Task: estimate the ML-r²SCAN+rVV10 result for a-Hf₂₁.₁Lu₁₁.₃Si₂.₈O₆₄.₈ (remark: a learned potential made the glass).
Answer: mean cation coordination number 6.11

Q: What does ML-r²SCAN+rVV10 give for amorphous Hf44W29Al27 oxide (remark: a learned potential made the glass)?
A: The mean cation coordination number is 5.47.

Q: What does ML-r²SCAN+rVV10 give for a-Zr₂₈.₅Al₅.₈O₆₅.₇ (remark: a learned potential made the glass)?
A: The mean cation coordination number is 6.24.

Task: estimate the ML-r²SCAN+rVV10 result for a-Te₂₇.₃P₄B₁.₆O₆₇.₁ (remark: a learned potential made the glass).
Answer: mean cation coordination number 4.11

Task: estimate the ML-r²SCAN+rVV10 result for a-Te₂₂.₉Nb₆.₇Ta₂.₂O₆₈.₂ (remark: a learned potential made the glass).
Answer: mean cation coordination number 4.51

Q: What does ML-r²SCAN+rVV10 give for amorphous Si60Nb40 oxide (remark: a learned potential made the glass)?
A: The mean cation coordination number is 4.47.

Task: estimate the ML-r²SCAN+rVV10 result for a-Si₂₃Na₁₅.₉B₂.₉O₅₈.₂ (remark: a learned potential made the glass).
Answer: mean cation coordination number 4.31

Task: estimate the ML-r²SCAN+rVV10 result for amorphous Si51Al49 oxynitride with 42% N (remark: a learned potential made the glass).
Answer: mean cation coordination number 4.16

Task: estimate the ML-r²SCAN+rVV10 result for a-Al₂₃.₁Mg₈.₇La₈.₂Nb₁.₂O₅₈.₈ (remark: a learned potential made the glass).
Answer: mean cation coordination number 5.03

Q: What does ML-r²SCAN+rVV10 give for a-Y₂₈.₄B₁₁.₆O₆₀ (remark: a learned potential made the glass)?
A: The mean cation coordination number is 5.62.

Q: What does ML-r²SCAN+rVV10 give for amorphous Te68Fe32 oxide (remark: a learned potential made the glass)?
A: The mean cation coordination number is 4.30.

Q: What does ML-r²SCAN+rVV10 give for a-Ge₁₉.₇Sr₁₀.₈Ca₉.₆O₅₉.₈ (remark: a learned potential made the glass)?
A: The mean cation coordination number is 5.40.

Q: What does ML-r²SCAN+rVV10 give for a-Ti–La–O–N (19.5 at.% Ti, 17.3 at.% La, 59.4 at.% O and 3.8 at.% N) (remark: a learned potential made the glass)?
A: The mean cation coordination number is 6.32.

Q: What does ML-r²SCAN+rVV10 give for a-Si₂₇.₉Al₄.₄Ge₁.₇O₆₅.₉ (remark: a learned potential made the glass)?
A: The mean cation coordination number is 4.00.

Q: What does ML-r²SCAN+rVV10 give for amorphous In39Zn39Ga22 oxide (remark: a learned potential made the glass)?
A: The mean cation coordination number is 4.82.

Task: estimate the ML-r²SCAN+rVV10 result for a-In₁₄.₅Sn₁₄.₁Al₅Zn₄.₆O₆₁.₉ (remark: a learned potential made the glass).
Answer: mean cation coordination number 5.46